tetragonal Nd2SnS4 (I-42d) was studied in ML-r2SCAN and r2SCAN+rVV10, where its ε(0) equals 42.0.

Within ML-r2SCAN, La4Al2O9 (P21/c) is found to have an ε(0) of 16.8.

Within ML-r2SCAN, orthorhombic magnesium orthostannate (Cmmm) is found to have an ε(0) of 10.1.

Within ML-r2SCAN+U and PBEsol+U, tetragonal Sr2NiSbO6 (I4/m) is found to have an ε(0) of 21.5.

Pb3OF5 (C2/m) was studied in ML-PBEsol+U, where its ε(0) equals 22.1.

Within ML-r2SCAN and r2SCAN+rVV10, tetragonal K2CdSb13Se15S7F (P4_2/mmc) is found to have an ε(0) of 77.

tetragonal K2Li(NH2)3 (P4_2/m) was studied in ML-r2SCAN, where its ε(0) equals 10.6.

triclinic ordered SbAsSe2.25S0.75 (P1) was studied in ML-r2SCAN and r2SCAN+rVV10, where its ε(0) equals 28.3.